Surrogate-model predictions

monoclinic HfO2 (P21/c), K on Hf's site next to Sr on Hf's site by ML-estimated DFT-HSE06 -> pairing energy for (K<sub>Hf</sub>-Sr<sub>Hf</sub>)[0] formed from K<sub>Hf</sub>[0] + Sr<sub>Hf</sub>[0] (> 0 is attractive) 1.67 eV